Calculated results with some random noise added

Within approximate HSE06, the Mg_Hf-Ta_Hf pair in monoclinic HfO2 is found to have a binding energy of the pair in charge state -3 of -0.35 eV.